Within ML-HSE06+SOC, MgS0.8125Se0.1875/gallium phosphide, (001) orientation, at the in-plane lattice constant of Al0.625Ga0.375P (remark: this method failed a lab check) is found to have a conduction band offset of the second layer with respect to the first layer of -0.07 eV.
A neutral Y vacancy in Y4GaTe3 (I-43m) (Y-rich) was studied in ML-r2SCAN+rVV10, where its ΔEf equals 1.69 eV.
Within ML-DFT-PBEsol, a (001) slab of Y6GaAl2 (#71) is found to have a work function of 3.18 eV.
HgTiMoO6 (#60) was studied in ML-DFT-r2SCAN, where its electron effective mass m* equals 1.77 m₀.
Within ML-r2SCAN+D4, GaS (R3m) is found to have a direction-averaged phonon thermal conductivity of the isotopically pure crystal at room temperature from the Boltzmann transport equation with r2SCAN of 29.8 W/m-K.
Within ML-r2SCAN with HSE06's shift, melt-quenched amorphous GeSbTeS (atomic ratio Ge:Sb:Te:S = 3:15:69:13) (remark: a learned potential made the glass; this method failed a lab check) is found to have an estimated Eg (Tauc) of 0.57 eV.
Ba3Mg2In (#65) was studied in ML-DFT-r2SCAN, where its electrical resistivity at 300 K equals 65 μΩ·cm.
Within ML-DFT-HSE06, Ca3Sm2Ga2O10 (#167) is found to have an electronic part of the relative permittivity (εel) of 3.88.
Within ML-DFT-r2SCAN, a (011) slab of PtAl (#62) is found to have a work function of 4.42 eV.
Within ML-DFT-r2SCAN, Pt2Cu5Zn (Pbam) is found to have a bulk modulus B of 183 GPa.
K3Ga6Ag2HO12 (I-4) was studied in ML-DFT-r2SCAN, where its static dielectric constant κ equals 9.6.
Zn4Bi2Sb2Pd5 (#12) was studied in ML-DFT-r2SCAN, where its estimated energy band gap equals 0.00 eV.
SrCaAlSnP2 (#194) was studied in ML-r2SCAN+rVV10, where its formation energy equals -0.99 eV atom⁻¹.
Within ML-HSE06 with spin-orbit coupling where it matters, over all directions, Hf2O3(TeO3) (P31m) is found to have an electron effective mass m* of 1.10 m₀.
Neutral V(Ca) in Ca2AsSi3 (#191) (Ca-rich) was studied in ML-DFT-r2SCAN, where its ΔEf equals 2.82 eV.
Within ML-DFT-r2SCAN, a (001) slab of SrNa2Si2 (#129) is found to have a surface energy of 0.35 J m-2.
Within ML-r2SCAN+rVV10 with HSE06 band edges, Si(Ga) in Au2ScGaTe4 (#82) (in the growth that favours it most) (remark: further charges may be stable) is found to have a defect formation energy with EF halfway between the VBM and CBM of 0.76 eV.
Within ML-DFT-HSE06, Ir(Se) in CsSnSe3 (#2) (remark: further charges may be stable) is found to have a transition level ε(0/-) measured from the VBM of 1.49 eV.
Within ML-DFT-r2SCAN, CaGaSi2 (Cmcm) is found to have a shear modulus of 29.8 GPa.
Within ML-r2SCAN+rVV10 with HSE06 band edges, barium tritelluride (001) grown on lithium oxide (111) is found to have a valence band offset of the film with respect to the substrate of -0.36 eV.
Within ML-DFT-r2SCAN, the dilute limit of Ni doping in Zr (#194) is found to have a solution energy relative to the elemental solute of 0.60 eV.
aluminum containing dissolved zirconium at 750 kelvin was studied in ML-DFT-r2SCAN, where its GB segregation free energy equals -0.43 eV.
Within ML-DFT-r2SCAN, a neutral Nb vacancy in NbNiSi2 (Pnma) (Nb-rich) is found to have a ΔEf of 3.16 eV.
LiCoS2 (#42) was studied in ML-DFT-r2SCAN (remark: without LO-TO splitting), where its highest optical phonon frequency at Γ equals 403 cm⁻¹.